Compound & Theory & Density [g/cm^3] \\
\hline
Te$_{73}$S$_{16}$As$_{11}$ glass & an ML model of a learned potential & 5.32 \\
Al$_{2}$O$_{3}$-Y$_{2}$O$_{3}$-SiO$_{2}$ glass (26.1 mol% SiO$_{2}$ and 21.7 mol% Y$_{2}$O$_{3}$, balance Al$_{2}$O$_{3}$) & an ML model of a learned potential & 3.47 \\